Estimates, from a fitted model

Table. ML-estimated bandgap [eV].
FeRb3S3 1.67
Ga5Cd4CsSe12 2.28
CuCeBaO3 2.45
AsSbSe2O8 4.00
Hg3Eu4Sr3Ge5S20 2.32
ZnAl2SiAs2P2 2.07
ZnC5ON6F5I 3.85
KScTe2O6 4.06
Ga2Rb2Se5 2.13
AgTbTe2 1.15
CsHf0.28W1.72O6 3.45
CdMgCF 2.29
Bi0.7Sb1.3Te2S 0.33
AsCdSe3 1.77
CdNdCsS3 3.12
K0.5Li0.5SmP4O12 7.53